Estimates, from a fitted model

Columns: ML-estimated electronic dielectric constant; ML-estimated melting point T_m [K]; ML-estimated thermal conductivity [W/(cm K)]
Pb1.83Mg0.09Nb1.91O6.39 5.8, 1421, 0.0123
Cs7Dy2Cl13 2.52, 1118, 0.0064
In2GeS 10.8, 844, 0.0260
Na2GeS3 3.95, 928, 0.0161
Ga2Sn2Te4Se 14.8, 887, 0.0070
K2LiIn3Se6 5.00, 1054, 0.0121
Dy2CuO4 5.8, 2043, 0.065
K5EuCl8 2.43, 919, 0.0123
AlSe (aluminium monoselenide) (No. 160) 6.2, 1382, 0.148
Fe7WO12 6.0, 1657, 0.051
Sb1.95Nb0.05O5 (No. 15) 4.08, 1520, 0.122
AsO3 3.20, 882, 0.129
Mg3TiSe6O17 3.61, 976, 0.0208
GeP2S6 5.2, 721, 0.0284
EuBe2Sb2 11.7, 1505, 0.066
CoSc2Se4 8.3, 1557, 0.0217
CsNbCS5 5.3, 891, 0.0097
Fe0.7Cu0.3Cr2S4 (No. 227) 12.0, 1516, 0.0270
CsCa3MnBr9 3.06, 944, 0.0069
SnAs2S6 7.0, 734, 0.0224
Ba2Ti2PdO8 4.51, 1717, 0.0186
BaLi2SnTe4 (No. 144) 6.4, 1091, 0.0102
Cs2AlCo2H9 3.59, 677, 0.0154
K2Ga3AgSe6 (No. 15) 5.2, 1031, 0.0073
BaLu2O4 3.94, 2370, 0.0251
RbNb2Br11 4.50, 619, 0.0057
Al0.56In0.0255Sn0.0045Ga0.41N 4.54, 2199, 0.185
K0.72Na0.08Fe1.6Se2 6.5, 1067, 0.0174
Fe0.2Cu0.8Cr2S4 11.3, 1453, 0.0245
Co0.92Ni0.08Sb3 28.2, 1090, 0.070
RbRuBr3Cl 3.89, 602, 0.0074